Machine-learning estimates, not calculations

Task: estimate the ML-estimated r2SCAN result for Cd in interstitial configuration in charge state +2 in BAs (F-43m) (zinc-blende).
Answer: migration barrier 1.37 eV